Rough figures, taken from calculations and perturbed at random.

Within approximate r2SCAN meta-GGA, the E_bind (positive = bound) for (C_{O}–V_{O}) (q = +6) from C_{O} (q = +4) + V_{O} (q = +2) for a C–vacancy defect pair (C_{O}–V_{O}) in beta-Ga₂O₃ (remark: C_O–v_O(+6) may not be converged; the host may rearrange around C_O–v_O(+6)) comes to about -1.71 eV.
Within approximate HSE06 hybrid DFT, the highest transition state energy for dopant hopping for diffusion of O-site N via O vacancies in polar orthorhombic HfO₂ (Pca2₁, charge state +1) comes to 1.63 eV.
Property: 3D migration barrier; system: interstitial F diffusion in rhombohedral TaLiO₃ (R3c, charge state -1); approximate r2SCAN meta-GGA value: 0.6 eV.
Result for WTeSe on Bi2Se3 (remark: unreliable, as it has next to no gap; this method failed a lab check: barrier for holes), approximate r2SCAN+rVV10 with HSE06 band edges level, band offset VBM(Bi₂Se₃) − VBM(WTeSe): -0.57 eV.
In this work, the segregation energy per defect for the B-doped Rh Σ27(115) grain boundary (interstitial site 1) at the approximate r2SCAN (Ansatz, on a learned potential's structure, mesh ang: 32) level is about -1.0 eV.
Approximate HSE06 hybrid DFT predicts the E(2-/-) - E_VBM for a F–La defect pair (F_{O}–La_{Al}) in α-Al₂O₃ (remark: some electrons of F_O–La_Al(-2) may be the host's own) to be 7.94 eV.
Modelling PtCoO₂ (0001) deposited on CaUO₄ (011̄2) (remark: this method failed a lab check: a barrier's change between two metals on one substrate) with approximate r2SCAN+rVV10 with HSE06 band edges, one finds that the electron Schottky barrier is 0.56 eV.
Approximate r2SCAN meta-GGA 3D migration energy E_m (upper bound) for interstitial Ta diffusion in orthorhombic YF₃ (Pnma, charge state +5) (remark: The lowest form's or the saddle's largest moves, in the smaller cell and then in HSE06, add up to over 0.8 Å, so HSE06's value is less sure): about 1.98 eV.
Approximate HSE06 hybrid DFT predicts the E_bind (positive = bound) for neutral pair from neutral constituents for a Ba–Ca defect pair (Ba_{Hf}–Ca_{Hf}) in monoclinic HfO₂ (remark: the host may rearrange around Ba_Hf–Ca_Hf(0); the host may rearrange around Ba_Hf(0); the host may rearrange around Ca_Hf(0)) to be 1.9 eV.
